Properties predicted by machine learning for possibly hypothetical materials (not simulated directly).

crystal, space group, theory, static k value
NaInAl4S8, C2, ML-r²SCAN and r²SCAN+rVV10, 8.2
Y2AgCuO4, R-3m, ML-r2SCAN, 10.5
Li3Cu3Re3Te2SeO12, I4/m, ML-r²SCAN and HSE06, 10.5
MgBi2O4, Imma, ML-r²SCAN+rVV10, 37.2
ZnCuCl3, P-1, ML-r2SCAN, 5.71
Ba6CaHg2As6, Cm, ML-r2SCAN, 23.5
HgIn2Se4, I-4, ML-r²SCAN+rVV10, 13.0
TiGeO4, Cmmm, ML-r2SCAN, 54.8
Lu3MgZrN5, P2, ML-r2SCAN, 51.2
phosgenite-type lead bromocarbonate, -, ML-r2SCAN, 40.4
BaZn2BeO4, I-42m, ML-r2SCAN, 12.9
Li5(PO4)Se, P4/nmm, ML-r2SCAN, 8.1
Gd11Y5O24, C2, ML-r²SCAN and HSE06, 13.4
Gd(ClO4)3, P1, ML-r2SCAN, 6.16
ScTiO3, Pca2_1, ML-r²SCAN+U and HSE06, 18.5
Ca2NiSnO5, Cmc2_1, ML-r2SCAN, 15.4
AcCr(PO4)2, P-3, ML-r²SCAN and HSE06, 12.4
KRb7Ca8As4P4, P-1, ML-r²SCAN and r²SCAN+rVV10, 12.8
Zr3SiO8, I-42m, ML-HSE06, 21.1
Hf3GeO8, I-42m, ML-r²SCAN0, 21.2
Tl2PtCl4, P4/mmm, ML-r²SCAN and r²SCAN+rVV10, 8.5
Sc4Sn2Se5O5, Cmcm, ML-r²SCANh, 18.9
C5H5BBrNO2, P2_1/c, ML-r2SCAN, 4.04
Al6CrO12, R-3, ML-r2SCAN, 32.2
AgIn3P2Te2, P-4m2, ML-r²SCAN and r²SCAN+rVV10, 12.8
SrBiF5, C2/c, ML-r²SCAN and HSE06, 15.0
LiBaLaS3, Pnma, ML-r²SCAN and r²SCAN+rVV10, 14.0
osmium disulfide, Pa-3, ML-r2SCAN, 17.9
Ni4Ta2O9, Pbcn, ML-r2SCAN, 14.5
Ba2O(SeO4), C2/m, ML-r2SCAN, 9.8
La3LiGeSe7, P6_3, ML-r²SCAN and r²SCAN+rVV10, 16.3
MgFeRhO4, Imma, ML-r²SCAN+U and HSE06, 10.9